Machine-learning estimates, not calculations

* ordered Hf0.5Zr0.5O2 [Pc], zinc–hydrogen complex (Zn_{Zr}–H_{i}), alloy with ordered site occupancy: ML-HSE06 binding energy of the complex (positive if bound) for (Zn_{Zr}–H_{i})^-5 formed from Zn_{Zr}^-4 + H_{i}^-1 0 eV
* 3C-silicon carbide, vacancy-mediated vanadium diffusion on the silicon sublattice, q=+2: ML-HSE06 migration barrier 6.13 eV
* β-silicon nitride, aluminum–zirconium complex (AlSi–ZrSi): ML-HSE06 (remark: shallow levels aren't counted) triple acceptor level (−3/−2) above Ev 5.49 eV
* monoclinic gallium oxide, beryllium–yttrium complex (BeGa–YGa): estimated HSE06 binding energy of the complex (positive if bound) for (Be_{Ga}–Y_{Ga})^0 formed from Be_{Ga}^0 + Y_{Ga}^0 0.31 eV
* InGaZnO4 [P2/m], vanadium migration by the interstitial mechanism, ordered crystalline, charge +2: ML-estimated r2SCAN migration barrier 1.09 eV
* bixbyite indium oxide [Ia-3], magnesium–tellurium complex (MgIn–TeO): ML-estimated HSE06 binding energy of the complex (positive if bound) for (Mg_{In}–Te_{O})^+5 formed from Mg_{In}^-1 + Te_{O}^+6 3.54 eV
* alpha-quartz SiO2 [P3221], Y on Si's site next to interstitial F: ML-HSE06 (remark: shallow levels aren't counted) donor level (0/+1) below Ec 6.8 eV
* Si2N2O [Cmc21], Ga on Si's site next to Li on Si's site: estimated HSE06 binding energy of the complex (positive if bound) for (Ga_{Si}–Li_{Si})^-1 formed from Ga_{Si}^-1 + Li_{Si}^0 0.52 eV
* sapphire (alumina), beryllium–hafnium complex (BeAl–HfAl): ML-HSE06 binding energy of the complex (positive if bound) for (Be_{Al}–Hf_{Al})^+1 formed from Be_{Al}^0 + Hf_{Al}^+1 0.4 eV
* baddeleyite-type hafnium oxide, tin–nitrogen complex (Sn_{Hf}–N_{i}): ML-estimated HSE06 binding energy of the complex (positive if bound) for n-type limit, EF = Ec -0.76 eV
* HfSiO4 (hafnium silicate) [I4_1/amd], titanium–zinc complex (TiSi–ZnHf): ML-predicted HSE06 (remark: shallow levels aren't counted) double acceptor level (−2/−1) below Ec 5.92 eV
* zinc blende gallium arsenide, W_{i} diffusion, q=+2: ML-estimated HSE06 migration barrier 1.28 eV
* monoclinic zirconia, indium–nitrogen complex (In_{Zr}–N_{i}): surrogate HSE06 (remark: shallow levels aren't counted) transition level (−2/0) above Ev 2.84 eV
* Cu2O [Pn-3m], N on O's site next to interstitial Ni: estimated HSE06 binding energy of the complex (positive if bound) for EF = Ev + Eg/2 0.83 eV
* hexagonal lanthanum oxide, migration of the As_{O}–V_{O} pair, q=-1: ML-estimated r2SCAN migration barrier 2.85 eV
* wurtzite GaN [P63mc], F on N's site next to Na on Ga's site: ML-HSE06 binding energy of the complex (positive if bound) for n-type limit, EF = Ec 1.96 eV